Estimates from a network trained on simulations (not first-principles results).

NiSi on CdZnTe2(110) / ML-r2SCAN / specific interfacial energy: 1.33 J m-2
amorphous Si70B30 oxynitride with 90% N / ML-r2SCAN+rVV10 (remark: a learned potential made the glass) / material density: 2.83 g/cc
Ba3GeO(010) [Pnma]/PbZrO3(100) [Pbam] heterojunction / ML-r2SCAN+rVV10 with HSE06 band edges / valence band offset (film relative to the substrate): 2.47 eV
monolayer arsenene on Sn(100) / ML-r2SCAN+rVV10 with HSE06 band edges (remark: this method failed a lab check) / electron Schottky barrier: 0.70 eV
CuSe2 on diamond(001) / ML-r2SCAN with HSE06 band edges (remark: this method failed a lab check) / electron Schottky barrier: 3.93 eV
crystalline W3ZrC4/a-Al2O3 interface / ML-r2SCAN (remark: a learned potential made the glass; this method failed a lab check) / EWF: 3.97 eV
amorphous Ga62Ge31As7 / ML-r2SCAN+D3 (remark: a learned potential made the glass) / E_form: -0.35 eV/atom
(001)-oriented Mg6TlIn3 surface in P21/m / ML-r2SCAN / work function φ: 3.86 eV
amorphous Ge11Si54As35 / ML-r2SCAN (remark: a learned potential made the glass) / static dielectric constant: 14.6
Si2H2S3 in Pnma / ML-HSE06+D3 / predicted E_gap: 4.41 eV
Ni3Ge on Ge(001) / ML-r2SCAN / specific interfacial energy: 0.95 J m-2
Co3Ga in Pnma, (001) surface / ML-r2SCAN / surface formation energy: 1.77 J m-2
Zr2Pd on 6H-SiC(000-1) / ML-r2SCAN with HSE06 band edges (remark: this method failed a lab check) / electron Schottky barrier: 0.96 eV
amorphous SiO2/HfO2 with an oxide layer of 75% Cs and 25% Zr / ML-r2SCAN (remark: a learned potential made the glass; this method failed a lab check; the HfO2 is largely crystalline) / threshold voltage shift ΔV_th: -1.700 V
Pt3Tl/a-ZrO2 interface / ML-r2SCAN (remark: a learned potential made the glass; this method failed a lab check) / EWF: 4.68 eV
La4Ru2Rh in Fdd2 / ML-r2SCAN / ΔH_f: -0.42 eV/atom
Mo(111) [Im-3m] on GeTe(111) [Fm-3m] / ML-r2SCAN+rVV10 with HSE06 band edges (remark: this method failed a lab check) / electron Schottky barrier: 0.17 eV
a-SiO2/(Ce,Sr)O_x/a-HfO2 (Ce:Sr = 50:50 in the interlayer) / ML-r2SCAN (remark: a learned potential made the glass; this method failed a lab check; the HfO2 is largely crystalline) / threshold voltage shift ΔV_th: -0.732 V
(111)-oriented Ta4GaRe surface in P4/nbm / ML-r2SCAN / surface formation energy: 2.89 J m-2
ZrH on Si(001), with segregated Y / ML-r2SCAN with HSE06 band edges (remark: this method failed a lab check) / electron Schottky barrier: 0.21 eV
Y4AuSnC2 in P-6m2 / ML-r2SCAN / ΔH_f: -0.64 eV/atom
P63/mmc V2AlC(10-10) on Pnma Ca2Ge(100) / ML-r2SCAN+rVV10 (remark: this method failed a lab check) / W_sep: 1.17 J m-2
amorphous Zr65Mo35 oxide / ML-r2SCAN with HSE06's shift (remark: a learned potential made the glass; this method failed a lab check) / predicted Tauc gap: 3.99 eV
Bi2NiO5 in Pbam / ML-r2SCANh / low-frequency dielectric constant: 19.6
amorphous Si12Te29Se59 / ML-r2SCAN+rVV10 (remark: a learned potential made the glass) / E_form: -0.08 eV/atom
PbSb2O6 in C2/c / ML-r2SCAN / κ_L (avg., isotopically pure, 300 K, r2SCAN-BTE): 4.1 W/m·K
UO2(Rb2AsO4)2·Rb2O in C2/c / ML-r2SCAN+rVV10 / B_0: 39.4 GPa
Ti2C(111) [Fd-3m] on Ge2Sb2Te5(0001) [P-3m1] / ML-r2SCAN+rVV10 with HSE06 band edges (remark: this method failed a lab check) / electron Schottky barrier: -0.05 eV
In0.625Al0.375As0.3125Sb0.6875/Ga0.875In0.125Sb heterojunction (substrate: In0.3125Al0.6875Sb(001)) / ML-HSE06 with spin–orbit coupling (remark: this method failed a lab check) / conduction band offset (second layer relative to the first layer): -0.11 eV
BaSnF6(10-10) [R-3]/CeO2(110) [Fm-3m] heterojunction / ML-r2SCAN+rVV10 with HSE06 band edges / valence band offset (film relative to the substrate): -3.92 eV
Rb3Ca2USe6 in C2/m / ML-r2SCAN+rVV10 / average electron effective mass: 7.1 m_e
DyCoGe in Pnma / ML-r2SCAN / B_0: 95 GPa